- orthorhombic ScCuSrSeS2 (space group No. 63), (100) facet, from the bulk band edges: ML-r2SCAN ionization potential 4.20 eV
- glassy SiCaON (32 at.% Si, 4.8 at.% Ca, 51.8 at.% O and 11.4 at.% N): ML-r2SCAN+rVV10 (remark: a learned potential made the glass) Young's modulus 89 GPa
- glassy Ta-K-O (cation ratio Ta:K = 92:8): ML-r2SCAN+rVV10 (remark: a learned potential made the glass) formation energy -3.01 eV/atom
- rhombohedral Ge3Se4 (space group No. 166), (0001) facet: ML-RPBE adsorption energy of N by RPBE 2.06 eV